A fitted model's guesses for possibly hypothetical materials (not simulated directly):

Tl (0001)/Si-terminated RuSi (111) (caesium chloride type) stack
functional: ML-r2SCAN+rVV10
remark: this method failed a lab check
interfacial work of separation: 1.47 J/m^2

KScS2 in P-3m1, no. 164
functional: ML-r²SCAN
remark: without LO-TO splitting
highest optical phonon frequency at Γ: 337 cm^-1